Estimates, from a fitted model

For each compound: ML-estimated band gap [eV]; ML-estimated Debye temperature θ_D [K]; ML-estimated bulk modulus [gigapascals]; ML-estimated formation enthalpy [eV/at.]; ML-estimated Young's modulus [GPa]
Sr₀.₀₄Hg₀.₉₆S: 1.72 148 36.7 -0.32 37
Si₀.₄₂Ge₀.₅₈: 0.98 445 83 -0.03 140
BaAg2Sn0.92Ge0.08Se4: 1.40 161 35.0 -0.82 37
CsPb₂Br₀.₇Cl₄.₃: 4.25 132 16.8 -1.49 22
Cs0.25K0.75AgCl2: 3.95 172 24.2 -1.45 22
BiOBr₀.₂₇I₀.₇₃: 1.77 152 39.6 -1.05 52
AlAs0.68Sb0.32 (F-43m): 1.75 354 69 -0.48 100
EuMgHf₀.₉₄Ba₀.₀₆S₄: 1.90 274 63 -2.00 79
Ba4LaNb3OsO15: 1.68 370 113 -3.00 130
Ce₁.₉₈La₀.₀₂O₃: 2.50 358 111 -3.77 140
Lu₀.₈₇Tb₀.₁₃VO₄: 3.70 407 142 -3.15 140
SnAlB0.94Au0.06O4: 3.39 462 85 -2.55 130
LaZn₃N₃: 1.49 440 129 -0.60 190
K₄Mg₂Se₃O₉: 5.33 356 44.0 -1.89 65
Hg₅Fe₂Te₈: 0.58 143 32.0 -0.18 39
Lu₁.₆Y₀.₄O₃: 5.63 399 156 -3.90 190
AgZn₀.₂Cd₁.₈AlSe₄: 1.93 198 54 -0.70 48
Co2.9In0.1O4: 1.46 524 213 -1.36 200
Co0.9Sc0.1MnW3O8: 1.37 393 169 -1.97 180
Ag₂SrSiSe₄ (I-42m, No. 121): 1.59 183 45.3 -0.85 41
Sr₂BaTe₃: 3.32 192 34.5 -1.98 51
Gd₂O₄Pd: 1.16 372 146 -2.86 170
Zn₄Na₃Sb₃AgAs: 0.78 209 38.1 -0.33 49
V7InSe12: 0.22 276 78 -0.85 90
Cs₂KAsCl₆: 3.17 170 15.4 -1.68 21
YI₃O₉: 4.25 259 45.6 -1.05 58
Ba4Ge1.8Te1.2S9Cl2: 2.56 213 30.0 -1.48 40
BaLa2PbO5: 3.35 283 82 -2.95 100
Cs₁.₉K₀.₁NbLiTe₄: 1.63 111 12.6 -0.92 14
Ca₁.₃Mn₀.₇GeO₄: 3.59 429 102 -2.62 100
P0.8Sb0.2 (Cmce): 0.14 252 32.2 -0.02 54
CsGdZn₀.₉₈Hg₀.₀₂S₃: 3.66 215 32.4 -1.77 46